Surrogate-model predictions

[ML-estimated r2SCAN+rVV10] BaTiO3(11-20) (R3m)/NdRhO3(001) (Pnma) junction: work of separation W_sep = 2.5 J/m²
[ML-estimated r2SCAN+rVV10] WSi2(001) (I4/mmm)/VIr3(110) (Pm-3m) junction: work of separation W_sep = 5.08 J/m²
[ML-estimated r2SCAN+rVV10] K2S3(110) (Cmc21)/BaPdS2(110) (Cmcm) junction: work of separation W_sep = 0.48 J/m²
[ML-estimated r2SCAN+rVV10] Cr3Si(110) (Pm-3n)/Ni5Ge3(100) (C2) junction: work of separation W_sep = 5.16 J/m²